# ML estimates for materials that may not exist (not first-principles results)

ML-r2SCAN and HSE06 run on HTmO2 (Pnma) finished: static dielectric constant κ = 11.9